Machine-learning estimates, not calculations

When the Re_Si–F_i center in alpha-quartz O2Si (P3221) is calculated with estimated HSE (remark: shallow levels aren't counted), the ε(+1/0) − Ev is 2.63 eV.